NaNbO6Sr3 (R-3c, No. 167) / ML-HSE06 / birefringence magnitude: 0.025
Nb2Ni6Ru (C2/m, No. 12) / ML-r²SCAN / largest principal value of ω_p: 3.44 eV